formula, symmetry, system, functional, remark, result
VTeRh6, No. 148, -, ML-r2SCAN+U+rVV10, -, cell volume per atom 14.5 Å3/atom
Tl2TaBr2Cl4, No. 12, -, ML-r2SCAN+rVV10 shifted to the HSE06 gap, -, direct contribution to the absorption coefficient at 589 nm 0.2 per μm
Sr2PtSnO6, No. 14, -, ML-DFT (r2SCAN), -, stiffness coefficient c44 76.7 GPa
NaSb, No. 63, -, ML-DFT (r2SCAN), -, average interband contribution to Im(ε) in the 800–2500 nm range 12.5
ThTi4Ga8, No. 139, -, ML-DFT (r2SCAN), -, stiffness coefficient c12 70 GPa
hexagonal WS2 (0001)/fluorite-type HgF2 (111) stack, -, -, ML-r2SCAN+rVV10, -, interfacial dipole energy -1.09 eV
Ir5CuAl3Ge, No. 160, -, ML-DFT (r2SCAN), -, net magnetization 0.000 μB/atom
La3Co2Zn2, No. 12, -, ML-DFT (r2SCAN), -, absolute DOS spin polarization at EF 0.4 %
V3Mn, No. 166, -, ML-DFT (r2SCAN), -, mean-field estimate of the ordering temperature 2030 K
BiInTeS2, No. 11, Sn substituting for In, ML-r2SCAN+rVV10 with HSE06 band edges, further charges may be stable, donor level (+/0) below Ec 0.37 eV
KYHPO3, No. 5, -, ML-r2SCAN+rVV10 and r2SCAN, -, stiffness coefficient c13 26 GPa
GaTaO4, I41md, at 300 K, ML-DFT (r2SCAN), -, lattice thermal conductivity κL 7.9 W/mK
Ba2LaGa9Ag5Au10, No. 63, -, ML-DFT (r2SCAN), -, reflectance at a wavelength of 550 nm 64.2 %
SrGe2P2, P42mc, "C on P's site, in the growth that favours it most", ML-r2SCAN with HSE06 band edges, further charges may be stable, formation energy in the +1 charge state with the Fermi level at the valence band maximum 3.54 eV
Ba2Ca2AsSbSe, No. 107, -, ML-r2SCAN+rVV10 and r2SCAN, -, hydrostatic charge coefficient dh (absolute value) 0.42 pC/N
Sn5Po6, No. 166, -, ML-r2SCAN+rVV10, -, Poisson's coefficient ν 0.347
NaNpF6, C2/m, -, ML-r2SCAN+rVV10 shifted to the HSE06 gap, -, estimated optical absorption onset relative to Eg 1.020 eV
RbMnO, No. 139, at 300 K, ML-r2SCAN+rVV10, -, 90% thermal conductivity accumulation frequency 144 cm-1
Mn4V2O9, No. 165, -, ML-r2SCAN shifted to the HSE06 gap, -, ordinary-ray index of refraction at a wavelength of 589 nm 3.08
NbON, No. 12, "neutral Nb vacancy defect, Nb-rich", ML-DFT (r2SCAN), -, change in net magnetisation 1.03 μB
KRh(PO4)2, No. 12, -, ML-DFT (r2SCAN), -, stiffness coefficient c33 86 GPa
Cs8RbU3InI6Br14, No. 2, -, ML-hybrid DFT (HSE06), -, estimated Eg (direct) 1.39 eV
Gd3Zn9Fe10, P1, -, ML-DFT (r2SCAN), -, "optical dielectric constant (real part, 633 nm) -2.2"
Ba5Pt2O9(O2), No. 15, -, ML-DFT (r2SCAN), -, B/G 2.45
CaRhCu2, No. 139, -, ML-DFT (r2SCAN), -, "optical dielectric constant (real part, 633 nm) -0.4"
rutile IrO2 (110) deposited on chalcopyrite CuBS2 (110), -, -, ML-r2SCAN+rVV10 with HSE06 band edges, this method failed a lab check, ΦBp 0.80 eV
ErPt3Si2, No. 74, -, ML-DFT (r2SCAN), 4f moments left out, net magnetization 0.000 μB/atom
Si (100) with a VB overlayer, -, -, ML-r2SCAN with HSE06 band edges, this method failed a lab check, ΦBp 0.56 eV
CaLaGaSi4S, R-3, -, ML-DFT (r2SCAN), -, square root of the mean-square Fermi velocity 4.32 ×10⁵ m/s
Tm2Cu2Mg, P4/mbm, -, ML-DFT (r2SCAN), -, Im ε_inter at ħω = 5 eV 5.19
Mg6Sc4In2Ge9, C2/m, -, ML-DFT (r2SCAN), -, stiffness coefficient c33 114 GPa
Y2Ga2Ge, No. 127, -, ML-DFT (r2SCAN), -, imaginary part of the dielectric function at 633 nm 23.8